Na2CoMn2Se6 (sodium cobalt manganese selenide) [C2/m]
functional: ML-r2SCAN
density of states at the Fermi level: 0.251 per eV per atom

NaHg7As7Ru14W7 [Ima2]
functional: ML-r2SCAN
bandwidth of hyperbolic dispersion: 0.000 eV

Ba5CdTe6 (barium cadmium telluride) [C2/m]
functional: ML-r2SCAN+rVV10
Poisson coefficient: 0.292

Mn4SeS3 [P-1], Mo dopant on a Mn site (MoMn), optimal growth conditions for forming the defect
functional: ML-r2SCAN+rVV10 with HSE06 band edges
remark: further charges may be stable
formation energy at the VBM for charge state 0: 1.64 eV